Dy3NiGaO7 (P63), at 300 K by ML-r2SCAN => lattice thermal conductivity κ_pure of isotopically pure material 3.03 W/(m K)
TiS₂/single-layer ZrS₂ contact by ML-r2SCAN+rVV10 with HSE06 band edges (remark: this method failed a lab check) => n-SBH 0.86 eV
Ti₄P₃ (titanium phosphide) (Cmcm, #63), neutral P vacancy defect, P-rich by ML-r2SCAN => formation energy E_f 3.60 eV
Cu₅Si₂ (copper silicide) (P-42c, #112) by ML-r2SCAN => plasma frequency ω_p 6.19 eV
In₃Ca on top of HfO₂ by ML-r2SCAN (remark: a learned potential made the glass; this method failed a lab check) => Φ_m,eff 3.38 eV
TiRuP₄ (titanium ruthenium phosphide) (Ibam, #72) by ML-r2SCAN => elastic shear modulus 113 GPa
Mg₃CrSe₄ (magnesium chromium selenide) (Pm-3m, #221), (110) surface plane by ML-r2SCAN => surface energy 0.53 J/m2
GaAs0.875Sb0.125/GaAs0.625P0.375 on GaAs(001) by ML-HSE06 with spin–orbit coupling (remark: this method failed a lab check) => valence band offset of GaAs₀.₈₇₅Sb₀.₁₂₅ with respect to GaAs₀.₆₂₅P₀.₃₇₅ 0.32 eV